# Predictions of a model fitted to DFT for real and hypothetical materials

When the (110) surface of Ba2UZrO6 [Fm-3m] (from the bulk band edges) is calculated with ML-r²SCAN, the conduction band minimum below the vacuum level is 2.39 eV.

When a (10-1)-oriented surface of Cs3Nd(PO4)2 [P21/m] (from the bulk band edges) is calculated with ML-r²SCAN (remark: 4f levels left out), the conduction band minimum below the vacuum level is -0.26 eV.

We ran ML-HSE on a (10-14)-oriented surface of Ni2MnS3 [P-3m1] (from the bulk band edges) and found that its conduction band minimum below the vacuum level is 4.34 eV.

When a (102)-oriented surface of ordered Mg0.5Zn0.5S [I-42d] (from the bulk band edges) is calculated with ML-HSE, the conduction band minimum below the vacuum level is 3.03 eV.

When the (110) surface of CaInO(BO3) [Pnma] (from the bulk band edges) is calculated with ML-HSE, the conduction band minimum below the vacuum level is 2.00 eV.

When a (111)-oriented surface of Ra2Cu(PO4)2 [C2/m] (from the bulk band edges) is calculated with ML-r²SCAN, the conduction band minimum below the vacuum level is 2.93 eV.

We ran ML-HSE on a (0001)-oriented surface of Y2(SeO4)3 [R-3c] (from the bulk band edges) and found that its conduction band minimum below the vacuum level is 2.43 eV.

When a (100)-oriented surface of Y2TiO5 [Cmc21] (from the bulk band edges) is calculated with ML-HSE, the conduction band minimum below the vacuum level is 1.66 eV.

We ran ML-HSE on a (010)-oriented surface of C2H7FeO8As [P21/c] (from the bulk band edges) and found that its conduction band minimum below the vacuum level is 1.55 eV.

We ran ML-r²SCAN on the (101) surface of MgZnSi2P4 [I-4] (from the bulk band edges) and found that its conduction band minimum below the vacuum level is 3.77 eV.

We ran ML-HSE on a (011)-oriented surface of Y2MoO6 [P212121] (from the bulk band edges) and found that its conduction band minimum below the vacuum level is 3.50 eV.

When a (001)-oriented surface of CaY2O4 [Pnma] (from the bulk band edges) is calculated with ML-HSE, the conduction band minimum below the vacuum level is 1.46 eV.

We ran ML-HSE on a (101)-oriented surface of InAsSe3 [Pnma] (from the bulk band edges) and found that its conduction band minimum below the vacuum level is 4.69 eV.

We ran ML-r²SCAN on a (001)-oriented surface of Ba3Sc2O6 [I4/mmm] (from the bulk band edges) and found that its conduction band minimum below the vacuum level is 1.58 eV.

When a (101)-oriented surface of Ga2Mo3O12 [P-421m] (from the bulk band edges) is calculated with ML-HSE, the conduction band minimum below the vacuum level is 4.53 eV.

When the (001) surface of Zn2Si2SbP3 [C2] (from the bulk band edges) is calculated with ML-HSE, the conduction band minimum below the vacuum level is 3.45 eV.

We ran ML-r²SCAN on a (010)-oriented surface of BaSbO2I [Cmcm] (from the bulk band edges) and found that its conduction band minimum below the vacuum level is 2.83 eV.

When the (201) surface of Ba2SrTeS6 [C2/m] (from the bulk band edges) is calculated with ML-HSE, the conduction band minimum below the vacuum level is 3.42 eV.

We ran ML-r²SCAN on the (001) surface of NiHS [P21/c] (from the bulk band edges) and found that its conduction band minimum below the vacuum level is 4.53 eV.

When a (0001)-oriented surface of SrRh2Se4 [R-3m] (from the bulk band edges) is calculated with ML-r2SCAN+rVV10, the conduction band minimum below the vacuum level is 3.74 eV.

When a (21-30)-oriented surface of NaBeP [P63/mmc] (from the bulk band edges) is calculated with ML-HSE, the conduction band minimum below the vacuum level is 2.13 eV.

We ran ML-r2SCAN+U on the (10-10) surface of YCuO3 [P63/mmc] (from the bulk band edges) and found that its conduction band minimum below the vacuum level is 4.92 eV.

When a (110)-oriented surface of Pr2MoO6 [Pca21] (from the bulk band edges) is calculated with ML-HSE (remark: 4f levels left out), the conduction band minimum below the vacuum level is 2.75 eV.

When a (10-1)-oriented surface of Sc4Al2O9 [P21/m] (from the bulk band edges) is calculated with ML-HSE, the conduction band minimum below the vacuum level is 1.59 eV.

We ran ML-r2SCAN+rVV10 on a (100)-oriented surface of ordered Ga0.75Al0.25As [P-43m] (from the bulk band edges) and found that its conduction band minimum below the vacuum level is 3.64 eV.

We ran ML-r²SCAN on a (101)-oriented surface of Mn3O5 [Cc] (from the bulk band edges) and found that its conduction band minimum below the vacuum level is 5.19 eV.

We ran ML-HSE on a (110)-oriented surface of Cu4HfO4 [P4122] (from the bulk band edges) and found that its conduction band minimum below the vacuum level is 3.03 eV.

When a (010)-oriented surface of Ba2Mg4Ti4TeWO20 [P-1] (from the bulk band edges) is calculated with ML-r2SCAN+U, the conduction band minimum below the vacuum level is 3.06 eV.

When a (1110)-oriented surface of CaAmV2O8 [I-4m2] (from the bulk band edges) is calculated with ML-HSE, the conduction band minimum below the vacuum level is 6.10 eV.

We ran ML-HSE on a (01-12)-oriented surface of SrBiO3 [R-3] (from the bulk band edges) and found that its conduction band minimum below the vacuum level is 3.30 eV.

When a (10-110)-oriented surface of Th2MoO4(AsO4)2 [R-3m] (from the bulk band edges) is calculated with ML-r²SCAN, the conduction band minimum below the vacuum level is 4.06 eV.

We ran ML-r²SCAN on the (010) surface of ScSbO4 [Cmmm] (from the bulk band edges) and found that its conduction band minimum below the vacuum level is 5.60 eV.